## O3RhTm [No. 53]
ML-r2SCAN meta-GGA results
bulk modulus: 215 GPa

## Ba2MgCrN4 [Pmmn]
ML-r2SCAN meta-GGA results
predicted band gap: 1.26 eV

## melt-quenched amorphous S48Ge19Ga17Sb16
ML-r²SCAN+D3 results
remark: a learned potential made the glass
formation energy: -0.32 eV/atom

## Fe(110)–monolayer MoS2 interface
ML-r²SCAN+rVV10 results
unrelaxed work of separation: 1.63 J/m²

## TiAl3 on GaAs(001)
ML-r²SCAN with HSE06 band edges results
remark: this method failed a lab check
electron barrier: 0.44 eV

## melt-quenched amorphous SiO2-La2O3-Al2O3 (26.7 mol% La2O3 and 10.3 mol% Al2O3, balance SiO2)
ML-HSE06 hybrid DFT results
remark: a learned potential made the glass
predicted gap with tail states: 5.71 eV

## HfGe on AlGaN2(10-10)
ML-r²SCAN with HSE06 band edges results
remark: this method failed a lab check
electron barrier: 1.47 eV

## MoO4Sc [No. 63]
ML-r²SCAN+U and HSE06 results
electronic permittivity: 4.38

## NbMnSi [Pnma]
ML-r2SCAN meta-GGA results
shear modulus: 118 GPa

## La(111)/KTaO3(110)
ML-r²SCAN+rVV10 with HSE06 band edges results
electron barrier: -0.46 eV

## R-3m BaGeF6(11-20)/P-3m1 CaCd2Sb2(0001)
ML-r²SCAN+rVV10 results
remark: this method failed a lab check
work of separation: 0.27 J/m²

## AsB2P [No. 122], H interstitial
an ML model of the study of a defect (r²SCAN, against HSE06's band edges) results
remark: further charges may be stable
defect's formation energy in mid-gap, under the growth that favours it: 3.19 eV

## AlFe3Bi2Rh6O18 [R3]
ML-r²SCAN+U results
hole mass: 5.0 m_e

## InxGa1−xP (x = 0.6875)/In0.125Al0.375Ga0.5As0.4375P0.5625 interface, pseudomorphic on GaAs(001)
ML-HSE06 + SOC results
remark: this method failed a lab check
electron barrier from the first layer into the second: 0.26 eV

## amorphous As75Al25 oxynitride with 35% N
an ML model of a learned potential results
density: 3.90 g/cm³

## ZrZnGe2 [I4/mmm]
ML-r2SCAN meta-GGA results
resistivity at 300 K: 25.9 μΩ cm

## Hf3Ni2Pa2Rh2Ti3Zr2 [No. 187]
ML-r2SCAN meta-GGA results
plasma frequency: 2.40 eV

## AgCaF4 [No. 14]
ML-r²SCAN+U results
mean electron effective mass: 24.1 electron masses

## La4Al2O9 [P21/c], (011) surface, from the bulk band edges
ML-r2SCAN meta-GGA results
ionization potential: 5.60 eV

## copper containing dissolved fluorine at 550 kelvin
ML-r2SCAN meta-GGA results
free energy of segregation to grain boundaries: -0.96 eV

## Cl4K2Se [No. 139]
ML-r²SCAN+rVV10 results
hole mass: 11.3 m_e

## Co2P2Zr [No. 166]
ML-r2SCAN meta-GGA results
formation energy: -0.88 eV per atom

## HfPd3 [P63/mmc]
ML-r2SCAN meta-GGA results
bulk modulus: 198 GPa

## a-SiO2/a-HfO2 interface with Ag–Sr oxide interlayer (cation ratio 50:50)
ML-r2SCAN meta-GGA results
remark: a learned potential made the glass; this method failed a lab check; the HfO2 is largely crystalline
threshold shift: -1.169 V